Estimated by a model fitted to DFT

cubic Ag(110)/tetragonal FePd(001) / ML-estimated r2SCAN+rVV10 / separation work 2.65 J/m2
cubic VIr3(100)/cubic CoSi2(111) / ML-estimated r2SCAN+rVV10 / separation work 4.77 J/m2
cubic AuZn(100)/monoclinic TaSb2(20-1) / ML-estimated r2SCAN+rVV10 / separation work 1.63 J/m2
cubic ErSb(100)/tetragonal Sr4P2O(001) / ML-estimated r2SCAN+rVV10 (remark: this method failed a lab check: work of separation) / separation work 0.69 J/m2
cubic Ag(110)/cubic LaZn(110) / ML-estimated r2SCAN+rVV10 / separation work 2.13 J/m2
orthorhombic TcP3(100)/rhombohedral Ga2O3(10-11) / ML-estimated r2SCAN+rVV10 / separation work 1.63 J/m2
hexagonal V2GaC(0001)/orthorhombic BaI2(001) / ML-estimated r2SCAN+rVV10 (remark: this method failed a lab check: work of separation) / separation work 0.95 J/m2
Cr(110)/BaWO4(101) (scheelite type) / ML-estimated r2SCAN+rVV10 (remark: this method failed a lab check: a work of adhesion's change between two substrates) / ideal work of separation (W_sep) 0.7 J/m2
cubic Co(110)/cubic Pd(111) / ML-estimated r2SCAN+rVV10 / separation work 4.03 J/m2
K(110)/TiSi-terminated Ti5Si3(10−11) (Mn5Si3 type) / ML-estimated r2SCAN+rVV10 (remark: this method has passed no lab check, and failed one on pairs that react) / ideal work of separation (W_sep) 0.94 J/m2
P213 PdGa(110) on P63/mmc Ti(10-10) / ML-estimated r2SCAN+rVV10 / separation work 3.83 J/m2
cubic RuAl(100)/cubic ScNi2(111) / ML-estimated r2SCAN+rVV10 / separation work 4.82 J/m2
tetragonal AlInAs2(001) [zincblende (100)]/cubic ZnTe(100) / ML-estimated r2SCAN+rVV10 / separation work 1.01 J/m2
cubic ThSe(100)/cubic PbSe(110) / ML-estimated r2SCAN+rVV10 (remark: this method failed a lab check: work of separation) / separation work 0.97 J/m2
Ce(001)/HfSi2(111) (C49 type) / ML-estimated r2SCAN+rVV10 (remark: this method has passed no lab check, and failed one on pairs that react) / ideal work of separation (W_sep) 3.02 J/m2
P63/mmc MoTe2(0001) on F-43m BeSe(111)A / ML-estimated r2SCAN+rVV10 / separation work 0.4 J/m2
I4/mcm CuAl2(101) on P4/mbm V3B2(110) / ML-estimated r2SCAN+rVV10 / separation work 4.04 J/m2
Im-3m Li(110) on Pm-3m BaMoO3(100) / ML-estimated r2SCAN+rVV10 / separation work 1.9 J/m2
P42/mnm IrO2(100) on P-4m2 CdZnTe2(112) [zincblende (110)] / ML-estimated r2SCAN+rVV10 (remark: this method failed a lab check: work of separation) / separation work 1.3 J/m2
Fm-3m Au(110) on P-3m1 La2O2Se(0001) / ML-estimated r2SCAN+rVV10 (remark: this method failed a lab check: work of separation) / separation work 0.89 J/m2
Pm-3m TmAu(100) on Fd-3m Si(100) / ML-estimated r2SCAN+rVV10 (remark: this method failed a lab check: work of separation) / separation work 2.97 J/m2
cubic TiC(100)/cubic TiIr3(110) / ML-estimated r2SCAN+rVV10 / separation work 3.74 J/m2
cubic Co2FeAl(110)/cubic LuPd(110) / ML-estimated r2SCAN+rVV10 / separation work 3.17 J/m2
Ta(110)/C(0001) (graphite structure) / ML-estimated r2SCAN+rVV10 (remark: this method failed its lab check) / ideal work of separation (W_sep) 1.18 J/m2